Q: What does ML-r2SCAN+rVV10 give for Al–As–P glass (18 at.% Al, 63 at.% As and 19 at.% P) (remark: a learned potential made the glass)?
A: The mass per unit volume is 4.16 g cm⁻³.

Q: What does ML-r2SCAN+rVV10 give for In(101) bonded to Pt2Si(100) (ThH2 type) (remark: this method failed a lab check)?
A: The ideal work of separation (W_sep) is 2.18 J m⁻².

Q: What does ML-r2SCAN give for Mg6Al2Mo11N20 (space group P-3m1, No. 164)?
A: The estimated band-gap energy is 0.06 eV.

Task: estimate the ML-r2SCAN result for YAg7Si5 (space group Imm2, No. 44).
Answer: Drude plasma frequency 3.59 eV

Q: What does ML-r2SCAN+rVV10 with HSE06 band edges give for Tl(0001) bonded to TiO2-terminated BaTiO3(001) (cubic perovskite type)?
A: The electron injection barrier is -0.03 eV.

Q: What does ML-HSE06, on the structure from r2SCAN give for NaScHfO4 (space group Pmc21, No. 26)?
A: The optical dielectric constant ε_∞ calculated with HSE06 is 3.65.

Q: What does ML-r2SCAN+rVV10 give for Cmcm TiSi2(010) on I4/mmm Ba2SnO4(001) (remark: this method failed a lab check)?
A: The separation work is 1.05 J m⁻².

Task: estimate the ML-r2SCAN result for the (100) surface plane of RhMn6Pd (space group Amm2, No. 38).
Answer: surface energy γ 1.70 J m⁻²

Q: What does ML-r2SCAN with hybrid band edges give for amorphous Sm0.7Ga0.3O1.09N0.27 on InAs (remark: a learned potential made the glass; this method failed a lab check; 4f levels left out)?
A: The CBO (Sm0.7Ga0.3O1.09N0.27 relative to InAs) is 2.54 eV.

Task: estimate the ML-r2SCAN with HSE06 band edges result for N on O's site in In2SnO5 (space group Cmcm) (in the growth that favours it most) (remark: further charges may be stable).
Answer: formation energy ΔE_f with the Fermi level at the center of the bandgap 3.12 eV

Q: What does ML-r2SCAN give for LaCo4B4 (space group P42/n, No. 86)?
A: The electron-phonon resistivity at 300 K is 77 μΩ-cm.

Q: What does ML-HSE06 give for S-site F (FS) in CuNbS3 (space group Pnma, No. 62) (remark: further charges may be stable)?
A: The (0/+) defect level above the top of the valence band is 0.80 eV.